A fitted model's guesses (not simulated directly)

We ran ML-r²SCAN with HSE06 band edges on Mg replacing La in La2Hf2O7 (lanthanum hafnate) (Fd-3m) (growth conditions most conducive to defect formation) (remark: further charges may be stable) and found that its formation energy for EF in the middle of the band gap is 0.06 eV.

We ran an ML model of the study of a defect (r²SCAN, against HSE06's band edges) on H in an interstitial position in K3SbO (P1) (remark: further charges may be stable) and found that its ΔEf of the defect at midgap under optimal growth conditions for its formation is 0.86 eV.

We ran ML-r²SCAN with HSE06 band edges on Gd replacing In in In2MoO6 (P42/mnm) (growth conditions most conducive to defect formation) (remark: further charges may be stable) and found that its formation energy for EF in the middle of the band gap is 0.13 eV.

We ran ML-r²SCAN with HSE06 band edges on a Sr-on-Sb antisite defect in SrSb2O6 (strontium metaantimonate) (P-31m) (growth conditions most conducive to defect formation) (remark: further charges may be stable) and found that its formation energy for EF in the middle of the band gap is 6.43 eV.

When As replacing Si in Cd3SiO5 (tricadmium silicate) (P4/nmm) (growth conditions most conducive to defect formation) is calculated with ML-r²SCAN with HSE06 band edges (remark: further charges may be stable), the formation energy for EF in the middle of the band gap is -1.01 eV.

We ran ML-r²SCAN with HSE06 band edges on a Sn vacancy in Sn3BN3 (P63/m) (growth conditions most conducive to defect formation) (remark: further charges may be stable) and found that its formation energy for EF in the middle of the band gap is 1.97 eV.

We ran ML-r²SCAN with HSE06 band edges on vanadium replacing Ti in La3MgTi4O12 (P1) (growth conditions most conducive to defect formation) (remark: further charges may be stable) and found that its formation energy for EF in the middle of the band gap is 0.23 eV.

We ran ML-r²SCAN with HSE06 band edges on interstitial O in BaBi2Al4O12 (I4/m) (growth conditions most conducive to defect formation) (remark: further charges may be stable) and found that its formation energy for EF in the middle of the band gap is 2.63 eV.

We ran ML-r²SCAN with HSE06 band edges on Mn on Ge's site in BaGe2 (Pnma) (in the growth that favours it most) (remark: further charges may be stable) and found that its formation energy for EF in the middle of the band gap is 1.16 eV.

When Ta replacing vanadium in Ba2VN3 (Cmce) (growth conditions most conducive to defect formation) is calculated with ML-r²SCAN with HSE06 band edges (remark: further charges may be stable), the formation energy for EF in the middle of the band gap is 0.00 eV.

When a Cu vacancy in ordered CuGaSe0.5S1.5 (C2) (growth conditions most conducive to defect formation) is calculated with ML-r²SCAN with HSE06 band edges (remark: further charges may be stable), the formation energy for EF in the middle of the band gap is -0.28 eV.

When H in an interstitial position in Li3BO3 (lithium orthoborate) (P21/c) (growth conditions most conducive to defect formation) is calculated with ML-r²SCAN with HSE06 band edges (remark: further charges may be stable), the formation energy for EF in the middle of the band gap is 2.11 eV.

We ran ML-r²SCAN+rVV10 with HSE06 band edges on a Mg-on-In antisite defect in AgMgInSe3 (Cm) (growth conditions most conducive to defect formation) (remark: further charges may be stable) and found that its formation energy for EF in the middle of the band gap is 0.26 eV.

When Ag on Ni's site in NiC4O4 (Pa-3) (in the growth that favours it most) is calculated with ML-r²SCAN with HSE06 band edges (remark: further charges may be stable), the formation energy for EF in the middle of the band gap is 1.38 eV.

When Pm replacing La in Ba2LaTaO6 (P21/c) (growth conditions most conducive to defect formation) is calculated with ML-r²SCAN with HSE06 band edges (remark: further charges may be stable), the formation energy for EF in the middle of the band gap is -0.02 eV.

When a Fe vacancy in CaFe2O4 (calcium ferrite) (Cmcm) (growth conditions most conducive to defect formation) is calculated with ML-r²SCAN with HSE06 band edges (remark: further charges may be stable), the formation energy for EF in the middle of the band gap is 2.02 eV.

We ran ML-r²SCAN with HSE06 band edges on a F vacancy in Na5Pr4Si4O16F (I-4) (growth conditions most conducive to defect formation) (remark: further charges may be stable) and found that its formation energy for EF in the middle of the band gap is -1.18 eV.

We ran ML-r²SCAN with HSE06 band edges on F replacing Se in ordered BeTe0.5Se0.5 (I-42d) (growth conditions most conducive to defect formation) (remark: further charges may be stable) and found that its formation energy for EF in the middle of the band gap is 2.26 eV.

We ran ML-r²SCAN with HSE06 band edges on interstitial O in Ge3IrO8 (P3221) (in the growth that favours it most) (remark: further charges may be stable) and found that its formation energy for EF in the middle of the band gap is 2.20 eV.

We ran ML-r²SCAN with HSE06 band edges on Co replacing O in bixbyite gallium(III) oxide (growth conditions most conducive to defect formation) (remark: further charges may be stable) and found that its formation energy for EF in the middle of the band gap is 2.12 eV.

We ran ML-r²SCAN with HSE06 band edges on interstitial Mg in Ba7Mg21SiB4O36 (C2/c) (in the growth that favours it most) (remark: further charges may be stable) and found that its formation energy for EF in the middle of the band gap is 1.14 eV.

When S vacancy in Ba2Sr5B4S13 (C2/c) (in the growth that favours it most) is calculated with ML-r²SCAN+rVV10 with HSE06 band edges (remark: further charges may be stable), the formation energy for EF in the middle of the band gap is 2.65 eV.

When Cl replacing O in Zn2Mo3O8 (P63mc) is calculated with an ML model of the study of a defect (r²SCAN, against HSE06's band edges) (remark: further charges may be stable), the ΔEf of the defect at midgap under optimal growth conditions for its formation is 1.03 eV.

When Ni replacing Tb in Tb7Sc14MoN23 (I-43m) (growth conditions most conducive to defect formation) is calculated with ML-r²SCAN with HSE06 band edges (remark: further charges may be stable), the formation energy for EF in the middle of the band gap is 3.24 eV.